Q: What does ML-r2SCAN give for the (10-10) surface of trigonal PbBAsO5 [No. 152]?
A: The occupied surface-state energy relative to the VBM is 0.418 eV.

Q: What does ML-r²SCAN+U shifted to the HSE06 gap give for orthorhombic Fe10OF19 [No. 38]?
A: The static refractive index n(0) is 1.63.